Estimates, from a fitted model

Columns: ML-estimated band gap [eV]; ML-estimated volume per atom [Å³]; ML-estimated melting point [K]; ML-estimated Debye temperature [kelvins]; ML-estimated highest zone-centre phonon frequency [cm^-1]
Cs2SnBr0.7Cl5.3: 4.14 31.4 791 130 314
Tl2Se3 (P61): 1.11 28.3 645 120 215
Ho2Pd2O7: 1.53 11.64 1932 440 664
As0.85P0.15Cl3: 3.93 28.5 265 150 488
LaMg5Sn2Sb7: 0.34 28.3 1036 230 244
K2MnSe10: 1.58 28.3 689 160 284
CuAlSb2S6: 1.42 21.9 890 250 430
Mn0.13Zn0.87O: 3.27 12.13 1838 410 591
Ga3InP4: 2.21 21.5 1450 400 373
Ag0.65Bi0.09La0.36I2: 2.39 37.8 793 110 153
YInAg2Te4 (I4/mcm): 0.92 29.3 1158 170 180
BaAsClO2 (I4/mmm): 4.15 20.1 1106 240 717
SrZnSeO: 3.07 20.7 1562 290 567
NaLi0.6Ag0.4ZnS2: 2.89 19.30 1144 300 437
CdTe0.99S0.01: 1.46 33.2 1312 160 179
In0.85Ga0.15As: 0.50 27.1 1165 250 241
Ba(BiO2)2: 3.00 19.15 1151 180 641
Rb3Bi1.03Sb0.97Br9: 2.33 37.3 855 130 207
CaCoRu0.4Ge1.6O6: 2.33 11.88 1503 440 872
BaPrAgS3: 2.45 25.2 1534 250 266
La5Ni5.9Cu0.1O4S7 (Imma): 0.81 16.72 1629 320 517
CaSr2FePb2O6: 1.91 16.29 1516 290 601
BaGe6N8: 2.91 13.75 1755 500 919
EuIn0.8Ga1.2Se4 (Fddd): 2.09 27.4 1257 200 262